Machine-learning estimates, not calculations

ferroelectric orthorhombic HfO2, C on the Hf sublattice adjacent to a single F atom replacing O | ML-HSE06 | fixed-charge binding energy for C_Hf(+2) + F_O(+1) → C_Hf–F_O(+3) 0.59 eV
4H-SiC, In replacing a Si atom beside a Cl_C substitution | ML-predicted HSE06 (remark: shallow levels aren't counted) | CBM-referenced depth of ε(0/-1) 0.24 eV